Estimates, from a fitted model

Columns: ML-estimated enthalpy of formation [eV per atom]; ML-estimated total thermal conductivity [W m⁻¹ K⁻¹]
Eu5Li3O9 | -3.08 4.19
Pr2C2O7 | -2.77 1.51
ErRbGeO4 | -2.79 2.49
Fe23Lu6 [Fm-3m, no. 225] | -0.11 17.3
Pr2TeSe2 | -2.06 1.61
EuH3 [Pnma] | -0.55 4.77
GaRb3As2 | -0.57 0.96
Pb2FeK2O5 | -1.48 2.20